Estimated by a model fitted to DFT

[estimated DFT-HSE06] polar orthorhombic hafnium oxide (space group Pca21, no. 29), substitutional S impurity at the O site complexed with Cu at an interstitial site (S_O–Cu_i) (remark: shallow levels aren't counted): transition level above valence band (-2/-3) = 5.88 eV